Rough figures, taken from calculations and perturbed at random.

The binding energy Eb for Fermi energy at mid-gap (positive means attraction) that approximate hybrid DFT (HSE06) assigns to B on Ge's site next to S on Ge's site in diamond-cubic Ge (Fd-3m) is 0.2 eV.
For the reversible work per unit area to separate the interface into two free surfaces of Ag(111)/In2O3(110) (bixbyite type) (remark: this method failed a lab check: a work of adhesion's change between two substrates), approximate r²SCAN+rVV10 yields about 1.4 J/m2.
We consider a solid solution of copper in molybdenum at a temperature of 400 K, for which the approximate DFT (r2SCAN) E_seg at the most stable site is about -1.00 eV.
Note that the approximate hybrid DFT (HSE06) E_mig along [0 1 0] for lithium diffusing interstitially in β-gallium oxide (C2/m, singly positive) is about 0.96 eV.
Note on the Vac_O defect in α-quartz silica: (2+/0) thermodynamic transition level above the valence band edge with approximate hybrid DFT (HSE06) is 2.67 eV.
System: S_As at the In0.25Ga0.75As/GaAs(001) interface (at a coverage of 1.56 × 10¹⁴ atoms cm⁻²); functional: approximate DFT (r2SCAN); energy of segregation to the interface from within GaAs: -0.16 eV.
Property: energy of segregation to the interface from within In0.25Ga0.75As; system: Sc in place of Ga or In at the interface of In0.25Ga0.75As on GaAs(001) (1.56×10¹⁴ per cm²); approximate hybrid DFT (HSE06) value: -0.03 eV.
The approximate DFT (r2SCAN) data give the conduction band discontinuity ΔEc (positive if higher in In0.5Ga0.5As) for the In0.5Ga0.5As-on-InP(001) heterointerface as -0.4 eV.
The approximate DFT (r2SCAN) functional places the highest transition-state energy among solute hops for the arsenic–vacancy pair moving on the nitrogen sublattice in orthorhombic disilicon dinitride oxide (Cmc21, singly positive) (remark: The program warned of excitonic_instability at the lowest form or on the highest hop, so an electronic state may not be the lowest; At the highest saddle the closed shell isn't the lowest electronic state) at about 4.3 eV.
Approximate r²SCAN+rVV10 with HSE06 band edges valence band discontinuity ΔEv (positive if higher in Mo0.5W0.5Se2) for a bilayer with ZrS2 on top of W0.5Mo0.5Se2 (remark: this method failed a lab check: barrier for holes): about 1.56 eV.
For a bilayer with CdCl2 on top of In2Se3-oct (remark: this method failed a lab check: barrier for holes), the approximate r²SCAN+rVV10 with HSE06 band edges valence band discontinuity ΔEv (positive if higher in In2Se3-oct) is about 2.25 eV.
Approximate PBE0 | Al on Zr's site next to Y on Hf's site in HfZrO4 (Pc, an ordered alloy) | (0/2-) thermodynamic transition level above the valence band edge | 2.02 eV
Using approximate hybrid DFT (HSE06), we find that the binding energy Eb for Fermi energy at mid-gap (positive means attraction) for Pt on Si's site next to Se on Si's site in diamond cubic Si (Fd-3m) is 0.95 eV.
The approximate r²SCAN+rVV10 with HSE06 band edges data give the conduction band discontinuity ΔEc (positive if higher in LaOI) for LaOI on ZrSeS as about 2.21 eV.
The energy of segregation to the interface from within In0.5Ga0.5P obtained with approximate DFT (r2SCAN) for the B-for-Ga or B-for-In substitution at the heterointerface of In0.5Ga0.5P on (001)-oriented GaAs (at a coverage of 0.78 × 10¹⁴ atoms cm⁻²) is about 0.0 eV.
